In place of calculations or measurements, all entries below give a machine-learned model's estimate of what the named method would yield. Some random noise has been added.

Turning to a Mn–Ru defect pair (Mnᵢ–Ruᵢ) in cubic In₂O₃, the estimated HSE06 binding energy (positive if they attract) (between neutral defects) amounts to 0.9 eV.
Within the estimated HSE06 approximation, the association energy (neutral defects, energy cost of separating the pair) for a pair made of an Ag interstitial defect and a substitutional Sb impurity at the Si site in 3C-SiC (F-43m, #216) takes the value 0.5 eV.
For H on O's site next to interstitial Na in α-Al2O3 (R-3c), the pairing energy (neutral defects, positive = bound) at the estimated HSE06 level of theory is about 3.1 eV.
What does estimated HSE06 give for the binding energy (positive if they attract) (between neutral defects) of the (V(Si) + Zn(Hf)) complex in tetragonal HfSiO4 (I41/amd)? 2.57 eV.
When Cr on Ga's site next to interstitial Pd in zinc-blende GaAs (F-43m) is treated with estimated HSE06, the pair binding energy (positive = bound) for neutral defects is 0.7 eV.
The short answer is that the estimated HSE06 binding energy (positive if they attract) (between neutral defects) for a cobalt–tantalum defect pair (Co$_{\mathrm{i}}$–Ta$_{\mathrm{i}}$) in 2H-molybdenum(IV) sulfide is 2.05 eV.
The pairing energy for neutral pair from neutral constituents (isolated defects minus complex) for a Se substitutional on O neighboring a Bi substitutional on Si in HfSiO4 (I41/amd), according to estimated HSE06, is 0.5 eV.
Estimated HSE06 | a hafnium interstitial complexed with a fluorine interstitial in 2H-MoS2 | binding energy of the complex (energy released on pairing) for neutral pair from neutral constituents | 2.45 eV
The predicted binding energy (positive if they attract) (between neutral defects) for the S<sub>i</sub>-Cl<sub>i</sub> associate in hexagonal lanthanum sesquioxide (P-3m1), using estimated HSE06, is 0.8 eV.
For the complex binding energy for neutral pair from neutral constituents (> 0 is attractive) for a fluorine-for-oxygen substitution adjacent to an aluminum-for-magnesium substitution in MgO, the estimated HSE06 value is 0.47 eV.
Estimated HSE06 binding energy (positive if they attract) (between neutral defects) for P on Te's site next to Si on Te's site in ZnTe (F-43m): 0.1 eV.
Using estimated HSE06, we find that the Eb (> 0 is attractive) for neutral defects for an interstitial C atom next to an interstitial Li atom in rutile GeO2 is 1.13 eV.
With exchange and correlation described by estimated HSE06, the binding energy for neutral pair from neutral constituents (> 0 is attractive) for Sn on the B site paired with Zn on the B site in h-BN (P6$_{3}$/mmc) is 4.0 eV.
Result for the (C_i–F_i) defect complex in theta-alumina, estimated HSE06 level, E_b (neutral defects, > 0 is attractive): 4.3 eV.
The estimated HSE06 E$_b$ (neutral pair from neutral constituents, isolated defects minus complex) for cadmium substituting for indium next to tin substituting for indium (CdIn–SnIn) in zincblende indium(III) phosphide is 1.41 eV.
Here the binding energy of the complex for neutral defects (> 0 is attractive) for a pair made of copper replacing zinc and the sodium interstitial in ZnTe (F-43m) is given by estimated HSE06 as 1.9 eV.
In this work, the binding energy (isolated defects minus complex) for neutral defects for Se on Te's site next to Zr on Cd's site in zinc-blende CdTe (F-43m) at the estimated HSE06 level is 0.1 eV.
